Estimated by a model fitted to DFT

Task: estimate the ML-estimated HSE06 result for the Cd_B-Cl_i complex in hexagonal BN (remark: shallow levels aren't counted).
Answer: transition level for 0/-2 relative to the VBM 4.43 eV

Task: estimate the ML-estimated HSE06 result for a complex of sodium substituting for aluminum and silicon in place of one aluminum atom in θ-Al2O3 (remark: shallow levels aren't counted).
Answer: ε(+1/0) − E_V 0.76 eV

Task: estimate the ML-HSE06 result for S substituting for O beside substitutional S on the O sublattice in sinoite (Si2N2O) (remark: shallow levels aren't counted).
Answer: transition level above valence band (+1/0) 1.17 eV

Q: What does ML-estimated HSE06 give for Ca on Sn's site next to interstitial Be in rutile SnO2 in P42/mnm (remark: shallow levels aren't counted)?
A: The thermodynamic charge transition level (+2/+1) from the valence band is 0 eV.

Q: What does surrogate HSE06 give for one Si atom in place of a host Ge atom adjacent to a single Mn interstitial in germanium (remark: shallow levels aren't counted)?
A: The ε(+2/+1) referenced to the valence band edge is 0.17 eV.

Q: What does ML-estimated HSE06 give for Mo on In's site next to O on In's site in bixbyite In2O3 (remark: shallow levels aren't counted)?
A: The +1/0 level relative to the VBM is 2.43 eV.

Q: What does surrogate HSE06 give for a C_Hf substitution next to substitutional tungsten on the hafnium sublattice in monoclinic HfO2 (remark: shallow levels aren't counted)?
A: The (+3/+2) level measured from the valence band maximum is 0.32 eV.

Task: estimate the ML-estimated HSE06 result for Mn at an Al site next to a N_Al substitution in wurtzite AlN (remark: shallow levels aren't counted).
Answer: position of the -1/-2 level above the VBM 3.54 eV

Q: What does ML-estimated HSE06 give for the Br_N-V_N complex in β-Si3N4 (remark: shallow levels aren't counted)?
A: The position of the +3/+1 level above the VBM is 1.39 eV.

Q: What does surrogate HSE06 give for the nearest-neighbour configuration of Mn at a site normally held by Mg and Zr at a site normally held by Mg in periclase (MgO) (remark: shallow levels aren't counted)?
A: The thermodynamic +3/+2 level above the valence band is 1.48 eV.

Q: What does ML-HSE06 give for a nearest-neighbor pair of a V_La vacancy and indium replacing an aluminum atom in rhombohedral LaAlO3 (remark: shallow levels aren't counted)?
A: The location of ε(+1/0) above the valence band edge is 0.34 eV.

Task: estimate the estimated HSE06 result for Sn on Zr's site next to interstitial Co in monoclinic ZrO2 (remark: shallow levels aren't counted).
Answer: ε(-1/-2) − E_V 4.31 eV

Q: What does ML-HSE06 give for F on P's site next to Te on P's site in zinc-blende GaP (remark: shallow levels aren't counted)?
A: The transition level above valence band (+1/-1) is 1.64 eV.

Q: What does surrogate HSE06 give for a nearest-neighbor pair of a Fe_i interstitial and C on the Sn site in alpha-SnO (remark: shallow levels aren't counted)?
A: The position of the +2/+1 level above the VBM is 0.57 eV.

Task: estimate the ML-estimated HSE06 result for a complex of arsenic replacing an oxygen atom and an extra, interstitial oxygen atom in alpha-quartz SiO2 in P3221 (remark: shallow levels aren't counted).
Answer: +1/0 charge-state transition energy above the VBM 3.32 eV

Q: What does estimated HSE06 give for sulfur in place of one nitrogen atom beside molybdenum at a gallium site in wurtzite GaN (remark: shallow levels aren't counted)?
A: The ε(+1/0) − E_V is 3.05 eV.